I-42d CuPN2(110) on P-3m1 ZrSe2(0001) by ML-r2SCAN+rVV10 (remark: this method failed a lab check) => work of separation (WoS) 0.35 J/m^2
Fm3̄m MgO(100) on a F4̄3m ZnS(100) substrate, fit 2 by ML-r2SCAN+rVV10 (remark: this method failed a lab check) => work of separation (WoS) 0.75 J/m^2
Fm3̄m LaBi(100) on a Pm3̄m YZn(100) substrate by ML-r2SCAN+rVV10 (remark: this method failed a lab check) => work of separation (WoS) 1.57 J/m^2
P3̄m1 MgBr₂(0001) on a F4̄3m AlSb(110) substrate by ML-r2SCAN+rVV10 (remark: this method failed a lab check) => work of separation (WoS) 0.14 J/m^2
P31c Ge₃N₄(101̄0) on a F4̄3m GaN(110) substrate by ML-r2SCAN+rVV10 (remark: this method failed a lab check) => work of separation (WoS) 2.14 J/m^2
Fm3̄m Tl₂PtCl₆(110) on a Fm3̄m PbSe(100) substrate by ML-r2SCAN+rVV10 (remark: this method failed a lab check) => work of separation (WoS) 0.30 J/m^2
Fm3̄m MgSe(100) on a R3̄m B₆As(0001) substrate by ML-r2SCAN+rVV10 (remark: this method failed a lab check) => work of separation (WoS) 1.39 J/m^2
I4/mmm TiAl₃(001) on an I4̄2d MgGeP₂(100) substrate by ML-r2SCAN+rVV10 (remark: this method failed a lab check) => work of separation (WoS) 2.44 J/m^2
P6₃/mmc Hf(0001) on a P4/nmm CaHBr(001) substrate by ML-r2SCAN+rVV10 (remark: this method failed a lab check) => work of separation (WoS) 0.54 J/m^2
P4/nmm NdOBr(001) on Pm-3m RbCaF3(110) by ML-r2SCAN+rVV10 (remark: this method failed a lab check) => work of separation (WoS) 0.36 J/m^2
P6₃/mmc V₂AlC(0001) on a P4/mmm K₂PtCl₄(001) substrate by ML-r2SCAN+rVV10 (remark: this method failed a lab check) => work of separation (WoS) 0.39 J/m^2
Pn3̄m SiC₂N₄(100) on an I4̄2d CdSnP₂(100) substrate by ML-r2SCAN+rVV10 (remark: this method failed a lab check) => work of separation (WoS) 1.00 J/m^2
Fm-3m SrF2(110) on Fm-3m CaO(100) by ML-r2SCAN+rVV10 (remark: this method failed a lab check) => work of separation (WoS) 0.63 J/m^2
P63/mmc Ru(0001) on Fm-3m Na2O(111) by ML-r2SCAN+rVV10 (remark: this method failed a lab check) => work of separation (WoS) 0.51 J/m^2
Im-3m Na(100) on P63/mmc BaAgP(10-10) by ML-r2SCAN+rVV10 (remark: this method failed a lab check) => work of separation (WoS) 0.68 J/m^2
Pa3̄ RuSe₂(100) on a R3̄c Ga₂O₃(101̄1) substrate by ML-r2SCAN+rVV10 (remark: this method failed a lab check) => work of separation (WoS) 1.09 J/m^2